Values estimated by a neural network for materials that may not exist (not simulated directly).

K3La3ZrS8 (#166); ML-r2SCAN with spin–orbit coupling; r2SCAN gap with the coupling 2.43 eV
KNaCaPuCl8 (#2); ML-r2SCAN+rVV10; distance to the next valence band of its spin 0.038 eV
diplatinum silicide (#139), neutral Pt vacancy (V_Pt), μ_Pt at the Pt-rich limit; ML-DFT (r2SCAN); change of net moment 0.00 μB
BaZr(AsO4)2 (C2/m), (001) surface, from the bulk band edges; ML-hybrid DFT (HSE06); electron affinity 0.12 eV